Estimates for ideal, clean interfaces

Crystal & Theory & Remark & Work of separation W$_{sep}$ [J/m2] \\
\hline
P4/mmm CuAu(001) on P63/mmc Pt2Si3(10-10) & ML-r2SCAN+rVV10 & - & 2.9 \\
FeNi$_{3}$(100)/InSe(0001) [P6$_{3}$/mmc] & ML-r2SCAN+rVV10 & this method failed a lab check: work of separation & 1.5 \\